Estimates, from a fitted model

For each compound: ML-estimated phonon thermal conductivity [W/(m K)]; ML-estimated Debye temperature θ_D [K]; ML-estimated highest phonon frequency [cm⁻¹]
Rb5GaSe4 [Pbca] is 0.485 143 229
Ag0.0005Cu0.0095Bi2Te3 is 1.02 160 133
EuZn2Bi2 is 1.92 168 155
Li6Ca3Ho2Sb6 is 2.23 282 328
LiCdSb is 2.09 241 231
LiFeSi is 8.0 472 451
AlAs0.01P0.99 is 53 537 447
InSiRh3 is 4.94 335 378
Sm2Co4As3P is 5.9 349 343
Al2SbSn is 9.1 264 331
AlNbIr2 is 8.6 328 304
CaAl2Se2O2 [Cccm, orthorhombic] is 3.10 358 739
Ti5GeSb2 is 5.2 332 350
Cu0.12Ag0.88InSe2 is 0.61 175 223
SrMg2As2 [P-3m1] is 5.7 345 273
Nd2Mg3Sn3Sb8 is 1.42 221 216